Approximate values from a learned model for real and hypothetical materials (not first-principles results)

When Cu with Se in solid solution (700 K) is calculated with ML-DFT-r2SCAN, the ΔG_seg (bulk → GB) is -0.80 eV.
When Rh in Co at 650 K is calculated with ML-DFT-r2SCAN, the ΔG_seg (bulk → GB) is -0.23 eV.
When Pt with In in solid solution (650 K) is calculated with ML-DFT-r2SCAN, the ΔG_seg (bulk → GB) is -0.17 eV.
We ran ML-DFT-r2SCAN on Ru with P in solid solution (650 K) and found that its ΔG_seg (bulk → GB) is -1.41 eV.
When Ca in Pd at 600 K is calculated with ML-DFT-r2SCAN, the ΔG_seg (bulk → GB) is -0.56 eV.
When Rh with Sn in solid solution (600 K) is calculated with ML-DFT-r2SCAN, the ΔG_seg (bulk → GB) is -0.54 eV.
When Cu with Ga in solid solution (700 K) is calculated with ML-DFT-r2SCAN, the ΔG_seg (bulk → GB) is -0.22 eV.
When Pt with Nb in solid solution (500 K) is calculated with ML-DFT-r2SCAN, the ΔG_seg (bulk → GB) is -0.08 eV.
We ran ML-DFT-r2SCAN on Mg in Ru at 800 K and found that its ΔG_seg (bulk → GB) is -0.56 eV.
When Ru with In in solid solution (650 K) is calculated with ML-DFT-r2SCAN, the ΔG_seg (bulk → GB) is -0.73 eV.
We ran ML-DFT-r2SCAN on Pt with Re in solid solution (450 K) and found that its ΔG_seg (bulk → GB) is -0.02 eV.
When Ta with La in solid solution (550 K) is calculated with ML-DFT-r2SCAN, the ΔG_seg (bulk → GB) is -1.35 eV.
When V in Al at 800 K is calculated with ML-DFT-r2SCAN, the ΔG_seg (bulk → GB) is -0.22 eV.
We ran ML-DFT-r2SCAN on the N impurity in HCP Co at T = 550 K and found that its ΔG_seg (bulk → GB) is -0.53 eV.
We ran ML-DFT-r2SCAN on Ti with Ga in solid solution (850 K) and found that its ΔG_seg (bulk → GB) is -0.26 eV.
When Ni in Rh at 550 K is calculated with ML-DFT-r2SCAN, the ΔG_seg (bulk → GB) is -0.20 eV.
When Cu with Re in solid solution (750 K) is calculated with ML-DFT-r2SCAN, the ΔG_seg (bulk → GB) is -0.26 eV.
We ran ML-DFT-r2SCAN on Ni with Mo in solid solution (600 K) and found that its ΔG_seg (bulk → GB) is -0.28 eV.
When Ni with B in solid solution (850 K) is calculated with ML-DFT-r2SCAN, the ΔG_seg (bulk → GB) is -1.58 eV.
We ran ML-DFT-r2SCAN on Ag with Zr in solid solution (600 K) and found that its ΔG_seg (bulk → GB) is -0.14 eV.
We ran ML-DFT-r2SCAN on F in Pt at 550 K and found that its ΔG_seg (bulk → GB) is -0.65 eV.
We ran ML-DFT-r2SCAN on Ag with Mn in solid solution (550 K) and found that its ΔG_seg (bulk → GB) is -0.01 eV.
When Ta with Rh in solid solution (600 K) is calculated with ML-DFT-r2SCAN, the ΔG_seg (bulk → GB) is -0.60 eV.
We ran ML-DFT-r2SCAN on Ru with Au in solid solution (500 K) and found that its ΔG_seg (bulk → GB) is -0.72 eV.
When Ru with In in solid solution (550 K) is calculated with ML-DFT-r2SCAN, the ΔG_seg (bulk → GB) is -0.74 eV.
When Cu with Mn in solid solution (450 K) is calculated with ML-DFT-r2SCAN, the ΔG_seg (bulk → GB) is -0.24 eV.
We ran ML-DFT-r2SCAN on Cu with Bi in solid solution (850 K) and found that its ΔG_seg (bulk → GB) is -1.01 eV.
When Ta with Ca in solid solution (650 K) is calculated with ML-DFT-r2SCAN, the ΔG_seg (bulk → GB) is -1.17 eV.
We ran ML-DFT-r2SCAN on Al with Pd in solid solution (750 K) and found that its ΔG_seg (bulk → GB) is -0.37 eV.
We ran ML-DFT-r2SCAN on Cu with O in solid solution (450 K) and found that its ΔG_seg (bulk → GB) is -0.88 eV.
When Au in Cu at 400 K is calculated with ML-DFT-r2SCAN, the ΔG_seg (bulk → GB) is -0.34 eV.